Ba2MnHfTe5 (Cmc2_1, #36); ML-r2SCAN+rVV10; hole mass: 1.23 m_e
Ba3TbEuO6 (R-3c, #167), 300 K; ML-r²SCAN; isotopically pure lattice thermal conductivity: 3.4 W/(m K)
ordered Cd0.2Zn0.8Se (I-4, #82); ML-r²SCAN; bulk modulus: 62 GPa
monolayer α-In2Se3 (octahedral In down) on a HfSiS electrode; ML-r2SCAN+rVV10 with HSE06 band edges (remark: this method failed a lab check); electron barrier: -0.21 eV
Si2SbRu9C3 (Pnnm, #58); ML-r²SCAN; resistivity at 300 K: 68 μΩ cm
bismuth (Bi) (R-3m, #166), dilute Ir solute; ML-r2SCAN+rVV10; heat of solution from its element: 1.92 eV
Ti (0001)/Sr2In2O5 (100) interface; ML-r2SCAN+rVV10 (remark: this method failed a lab check); work of separation: 4.44 J/m²
amorphous Ge23Si7Se55S15; ML-r2SCAN+D3 (remark: a learned potential made the glass); predicted gap without tail states: 1.89 eV
amorphous C63Si19N12O6 at 2.592 g/cm³; ML-r2SCAN+rVV10 (remark: a learned potential made the glass); formation energy: -0.03 eV/atom
Lu2Pd2Pb (P4/mbm); ML-r²SCAN; bulk modulus: 98 GPa
ZnxCd1−xSe (x = 0.1875)–ZnxMg1−xSe (x = 0.1875) heterointerface grown on ZnTe(001); ML-HSE06 with spin–orbit coupling (remark: this method failed a lab check); electron barrier from the first layer into the second: 1.01 eV
ZrNO4 (P-1, #2); ML-r2SCAN+rVV10; electron effective mass: 3.9 m_e
Y2ZrSn3Pt3 (F-43m, #216); ML-r²SCAN; shear modulus: 54 GPa
In0.5625Ga0.4375As0.25P0.75/In0.25Ga0.75As on InP(001); ML-HSE06 with spin–orbit coupling (remark: this method failed a lab check); electron barrier from the first layer into the second: -0.28 eV
glassy SiSbSeS (atomic ratio Si:Sb:Se:S = 45:7:32:16); ML-HSE06 (remark: a learned potential made the glass); predicted gap without tail states: 2.30 eV
Al0.6Ti0.4O1.7 gate dielectric on Ga2AsSb; ML-r2SCAN with hybrid band edges (remark: a learned potential made the glass; this method failed a lab check); electron barrier: 1.65 eV
MgMnZr2O6 (R-3, #148); ML-r2SCAN+U; shear modulus: 67 GPa
In0.0625Al0.875Ga0.0625Sb–InxAl1−xP (x = 0.8125) heterointerface grown on GaSb(001); ML-HSE06 with spin–orbit coupling (remark: this method failed a lab check); hole barrier from the first layer into the second: 0.55 eV
monolayer PbI2 on a Pb (111) electrode; ML-r2SCAN+rVV10 with HSE06 band edges (remark: this method failed a lab check); electron barrier: -0.30 eV
yttrium fluoride (YF3) (P6_3/m, #176), substitutional selenium on the fluorine site; ML-r2SCAN with HSE06 band edges (remark: further charges may be stable); transition level above valence band (0/-1): 5.57 eV
TlAgO12 (P-4m2, #115); ML-r²SCAN; mean linear thermal expansion at 300 K: 34.1 ppm/K
Cu2InAlTe4 (I-42m, #121), substitutional antimony on the tellurium site; ML-HSE06 (remark: further charges may be stable); transition level above valence band (0/-1): 0.25 eV
CoNiRh4 (C2/m, #12); ML-r²SCAN; bulk modulus: 243 GPa
AlSb (110) grown on Ge2Sb2Te5 (0001); ML-r2SCAN+rVV10 with HSE06 band edges; valence offset (film less substrate): -0.05 eV
Ru2ZnSn(113) slab (P4/mmm, #123); ML-r²SCAN; surface energy: 1.80 J/m2
monolayer α-In2Se3 (octahedral In down) on a Mo (110) electrode; ML-r2SCAN+rVV10; unrelaxed work of separation: 5.16 J/m²
TiPtGe (F-43m), Bi on Ge's site; ML-DD-RSH-CAM (remark: further charges may be stable); transition level above valence band (+1/0): 1.44 eV
TiSn/Al2O3 gate stack; ML-r²SCAN (remark: a learned potential made the glass; this method failed a lab check); effective work function: 4.08 eV
MnZnAl2 (P4/mmm, #123); ML-r²SCAN; bulk modulus: 99 GPa
Dy4Sn3O12 (P-1, #2); ML-r²SCAN (remark: 4f levels left out); predicted band gap: 3.38 eV
Sc2Pt3AgGa4 (P-4m2, #115); ML-r²SCAN; plasma frequency: 4.66 eV
Rb3Ca2MgCl9 (P-3m1); ML-r2SCAN+rVV10; hole mass: 2.63 m_e